Approximate values from a learned model for real and hypothetical materials (not simulated directly):

Calculations on the (10-11) surface of La6WO12 [R-3] (from the bulk band edges) with ML-HSE06 hybrid DFT yield an ionisation energy of 6.30 eV. With ML-HSE06 hybrid DFT, we obtain for the (100) surface of Y2Be2Zn3Se4S4 [P213] (from the bulk band edges) an ionisation energy of 6.30 eV. Calculations on the (100) facet of KTP-type TlTiO(PO$_{4}$) (from the bulk band edges) with ML-r2SCAN meta-GGA yield an ionisation energy of 7.08 eV. With ML-HSE06 hybrid DFT, we obtain for the (01$\bar{1}$2) facet of rhombohedral B3 Ho1 O6 [No. 148] (from the bulk band edges) (remark: 4f levels left out) an ionisation energy of 8.70 eV. Calculations on the (100) surface of Rb2ThCl6 [P21/c] (from the bulk band edges) with ML-HSE06 hybrid DFT yield an ionisation energy of 7.76 eV. With ML-HSE06 hybrid DFT, we obtain for the (100) facet of monoclinic Cu1 P3 Si2 Sr1 [No. 11] (from the bulk band edges) an ionisation energy of 3.69 eV. Calculations on the (101) surface of Ra2OIF [C2/m] (from the bulk band edges) with ML-r2SCAN meta-GGA yield an ionisation energy of 4.30 eV. Calculations on the (001) facet of monoclinic Ag1 Bi3 La9 Se20 Tm1 [No. 5] (from the bulk band edges) with ML-HSE06 hybrid DFT (remark: 4f levels left out) yield an ionisation energy of 5.51 eV. With ML-r2SCAN+rVV10, we obtain for the (010) facet of monoclinic Se1 Te1 Zn2 [No. 8] (from the bulk band edges) an ionisation energy of 5.49 eV. Calculations on the (001) surface of Na2Ni3S4 [Fddd] (from the bulk band edges) with ML-r2SCAN meta-GGA yield an ionisation energy of 3.84 eV. Calculations on the (011) facet of orthorhombic Er1 Na2 O8 P1 W1 [No. 73] (from the bulk band edges) with ML-HSE06 hybrid DFT (remark: 4f levels left out) yield an ionisation energy of 7.64 eV. Calculations on the (010) facet of monoclinic Ba1 Be1 O4 [No. 12] (from the bulk band edges) with ML-r2SCAN meta-GGA yield an ionisation energy of 4.83 eV.